Within ML-r²SCAN shifted to the HSE06 gap, barium titanium oxide (Ba6TiO8) (space group No. 225) is found to have a predicted onset–gap separation (E_onset − E_gap) of 0.27 eV. Within ML-r2SCAN, Sc2Rh4Pt2Ti intermetallic (space group No. 139) is found to have a vm of 3.2 km s⁻¹. Ag2RhGa3 intermetallic (space group No. 15) was studied in ML-r2SCAN, where its resistivity scaling figure of merit ρλ for the best axis equals 15 ×10⁻¹⁶ Ω m². Ba3Sr3Nb2Ge2O13 (space group No. 15) was studied in ML-r2SCAN, where its total IR intensity equals 25948 km/mol. RbNa6(BO3)2F (space group No. 62) (temp. 300 K) was studied in ML-r2SCAN, where its lattice contribution to the thermal conductivity with 100 nm grains equals 1.2 W/m-K. Within ML-r²SCAN+rVV10, francium silver bromide (Fr3Ag4Br9) (space group No. 166) is found to have an imaginary part of the interband dielectric function at 0.5 eV of 9. Ce3Y13O24 (space group P1) was studied in ML-r2SCAN, where its longitudinal wave velocity equals 6.5 km s⁻¹. Within ML-r²SCAN+rVV10 and r²SCAN, CuInO(AsO4) (space group No. 58) is found to have an effective mass of the hole polaron of 8 m_e. Within ML-r2SCAN, Sr3Ca3HfZr4C16 (space group No. 139) is found to have a vm of 4.1 km s⁻¹. Within ML-r2SCAN, calcium copper oxide (CaCu3O4) (space group No. 223) is found to have a F_vib including zero-point energy at 298 K of 34 meV per atom. strontium ruthenium zirconium boride (SrRu2Zr2B) (space group No. 123) was studied in ML-r2SCAN, where its elastic stiffness C66 equals 71 GPa. Ag3Bi8Sb4Ru3 (space group No. 140) was studied in ML-r2SCAN, where its lowest free-carrier plasma energy equals 2.0 eV.